Estimates, from a fitted model

Columns: ML-estimated index n; ML-estimated thermal conductivity [W/(m K)]; ML-estimated highest phonon frequency [cm-1]; ML-estimated fundamental gap [electron volts]
P2₁/m GeO₃S | 1.76 3.65 990 5.04
C₄CdF₆ | 1.46 1.57 1600 4.95
P2₁/c Mg₂.₉₇Fe₀.₀₃P₂O₈ | 1.54 3.89 1200 6.06
Cs₂H₁₂NiO₁₄S₂ | 1.50 1.09 3200 4.91
K₃O₆SbZn₂ | 1.78 1.89 650 3.69
BiS₀.₉₆Se₀.₀₄Br | 3.01 0.77 290 1.87
Pr0.85Nd0.15Br3 | 2.05 0.498 190 4.54
MgNa₆O₁₆Se₄ | 1.56 1.61 940 4.87
Sr₀.₀₆Mg₂.₉₄N₂ | 2.28 7.2 640 2.96
Cl₁₂Cs₁₃FeS₂ | 1.64 0.55 240 3.03
LiH6IO7 | 1.60 1.18 2700 4.15
P-3m1 Rb2GeCl6 | 1.68 0.94 340 3.95
Ba₃Cd₄Ge₃O₁₂Se | 1.90 1.68 760 3.02
Au₃O₆Y | 2.55 5.9 650 1.93
CaH₂O₅S | 1.56 1.90 2800 7.74
Ca₄MgO₁₂Re₂ | 2.16 2.13 900 2.54